However they are worded, all statements below give machine-learned estimates of the named method's results, not calculations or measurements. Some random noise has been added.

Checked the estimated r2SCAN relaxed separation energy per unit area for the Mg(0001)-on-Hf-ended SrHfO3(101) (orthorhombic perovskite structure) interface carrying 9.8 S atoms per square nanometre (remark: not checked against measurements) and got 1.42 J/m².
If you need the total complex binding energy (summed formation energies of the neutral constituents minus that of the neutral cluster) for the As2P2V complex in Ge (Fd-3m), estimated HSE06 gives 6.40 eV.
In estimated HSE06, the complex binding energy (sum of the two neutral formation energies minus that of the neutral pair) associated with a pair of adjacent defects in SiGe comprising one Ni atom in place of a host Ge atom and an interstitial Ag atom is about 1.86 eV.
Turning to an interstitial Pt atom at the interface of Si(001) with an overlayer of amorphous ErLaO3 (remark: an idealized interface; a learned potential made the glass), the estimated r2SCAN segregation energy (negative when the best interface site is more stable than a site inside the semiconductor) amounts to -0.6 eV.
Question: For a dopant-vacancy complex of composition Bi2Sn2V in Ge (Fd-3m) (remark: all defects neutral), what is the overall binding energy in estimated HSE06? Answer: 4.0 eV.
For one Au atom in an interstitial position directly beside a single Co interstitial in cubic BN, the association energy (energy released on pairing, with all species neutral) expected from estimated HSE06 is about 4.28 eV.
For a single Co interstitial held at the N4V cluster in germanium, the estimated HSE06 attachment energy (one extra neutral interstitial joining a neutral cluster, positive if bound) is 0.56 eV.
Here the solute segregation energy (energy with the dopant at its preferred interface site less that with it in the semiconductor) for one Cr atom in an interstitial position sitting between the ScNi2Ga (relaxed from COD 1523490) film and the Si(111) surface (remark: an idealized interface) is given by estimated r2SCAN as -1.89 eV.
